# Machine-learning estimates for materials that may not exist (not calculations)

At the ML-DFT (r2SCAN) level, MnPb3S4 (P2/c) shows a bulk modulus of elasticity of 54 GPa. At the ML-r2SCAN+rVV10 level, In2YGeTe4 (P2/m) shows a bulk resistivity times mean free path along the axis where the product is largest of 45.5 ×10⁻¹⁶ Ω m². At the ML-r2SCAN+rVV10 level, NiAl(110) on Pt2Si(112) (ThH2 structure) (remark: this method failed a lab check) shows an effective work of adhesion min(W_sep, 2γ_metal) of 3.22 J/m^2. At the ML-r2SCAN+rVV10 shifted to the HSE06 gap level, Tl8H8Br2O (P21) shows a predicted absorption onset energy minus bandgap of 0.177 eV.